Estimated by a model fitted to DFT

Task: estimate the ML-estimated r2SCAN+rVV10 result for a rock-salt NiO(100)/tetragonal SrO₂(001) stack.
Answer: ideal work of separation 0.83 J/m^2

Task: estimate the ML-estimated r2SCAN+rVV10 result for Ta(110) on Sr-terminated SrZrO₃(010) (remark: this method failed a lab check: a work of adhesion's change between two substrates).
Answer: ideal work of separation 1.41 J/m^2

Task: estimate the ML-estimated r2SCAN+rVV10 result for Fd-3m TiW(111) [bcc (111)] on Pnma BaSi2O5(100) (remark: this method failed a lab check: work of separation).
Answer: ideal work of separation 1.31 J/m^2

Q: What does ML-estimated r2SCAN+rVV10 give for a fcc Al(111)/orthorhombic Ca₃VN₃(010) stack (remark: this method failed a lab check: work of separation)?
A: The ideal work of separation is 1.22 J/m^2.

Task: estimate the ML-estimated r2SCAN+rVV10 result for a cubic HoTl(111)/cubic K₂Se(111) stack (remark: this method failed a lab check: work of separation).
Answer: ideal work of separation 0.88 J/m^2

Q: What does ML-estimated r2SCAN+rVV10 give for a Heusler Co₂FeGa(111)/fcc Pd(111) stack?
A: The ideal work of separation is 4.23 J/m^2.

Task: estimate the ML-estimated r2SCAN+rVV10 result for a tetragonal W₂B(211)/cubic ZrOS(110) stack (remark: this method failed a lab check: work of separation).
Answer: ideal work of separation 2.09 J/m^2

Q: What does ML-estimated r2SCAN+rVV10 give for TiN(001) on TaB(101) (remark: this method has passed no lab check, and failed one on pairs that react)?
A: The ideal work of separation is 2.11 J/m^2.

Task: estimate the ML-estimated r2SCAN+rVV10 result for Fm-3m Pt(110) on Pnnm NiSb2(110).
Answer: ideal work of separation 3.85 J/m^2

Task: estimate the ML-estimated r2SCAN+rVV10 result for a hexagonal Ti(101̄0)/chalcopyrite AgAlTe₂(110) stack (remark: this method failed a lab check: work of separation).
Answer: ideal work of separation 2.34 J/m^2

Q: What does ML-estimated r2SCAN+rVV10 give for a C15 ZrW₂(110)/C15 LuIr₂(110) stack?
A: The ideal work of separation is 6.22 J/m^2.

Task: estimate the ML-estimated r2SCAN+rVV10 result for P-6m2 ZrTe(10-10) on Pnma CaSnO3(010) (remark: this method failed a lab check: work of separation).
Answer: ideal work of separation 0.45 J/m^2